Estimated by a model fitted to DFT

| Compound | Method | Ideal work of separation (W_sep) [J/m2] |
|---|---|---|
| CrSi2-type TaGe2(10-10)/cubic VN(100) interface | ML-r2SCAN+rVV10 | 2.14 |